Machine-learning estimates, not calculations

Formula  Space group  System  Theory  Result
silicon  -  interstitial Si atom next to Pd at a site normally held by Si  estimated HSE06  binding energy (positive if they attract) (between neutral defects) 2.47 eV
alpha-quartz silica  P3221, no. 154  beryllium at the silicon position adjacent to an interstitial vanadium atom  surrogate HSE06  pairing energy (E_F at midgap, energy released on pairing) 3.59 eV
3C-SiC  -  Br on C's site next to Pd on C's site  ML-estimated HSE06  pair binding energy at total charge -1 1.37 eV
hexagonal BN  -  complex of a vacant boron site and a chlorine atom at an interstitial site  surrogate HSE06  binding energy for E_F pinned at mid-gap 5.32 eV
β-Ga2O3  -  Zr on Ga's site next to interstitial Ni  estimated HSE06  complex binding energy with E_F at mid-gap -0.88 eV
anatase TiO2  I41/amd  complex of F at an O site and I replacing an O atom  ML-HSE06  binding energy, neutral complex from neutral partners 0.06 eV
m-HfO2  -  Cu_i-Cu_i pair  surrogate HSE06  neutral binding energy 1.31 eV
germanium  -  nearest-neighbor pair of O substituting for Ge and Ga substituting for Ge  ML-HSE06  neutral complex dissociation energy 1.3 eV
sapphire (Al2O3)  -  1NN complex of interstitial N with one Be atom in place of a host Al atom  surrogate HSE06  energy released by the reaction Be_Al(-1) + N_i(0) → Be_Al–N_i(-1) 0.52 eV
cubic diamond (carbon)  -  vanadium interstitial defect complexed with substitutional Mg  ML-predicted HSE06 hybrid DFT  binding energy (> 0 is attractive) for neutral defects 6.53 eV
rutile GeO2  -  interstitial Be next to interstitial F  ML-predicted HSE06  binding energy (positive if they attract) (Be_i(+2) + F_i(0) → Be_i–F_i(+2)) 0.48 eV
B4 ZnO  -  nearest-neighbour pair of a single Zn interstitial and one Ge atom in place of a host Zn atom  surrogate HSE06  binding energy (positive if they attract) (Ge_Zn(0) + Zn_i(+2) → Ge_Zn–Zn_i(+2)) 0.73 eV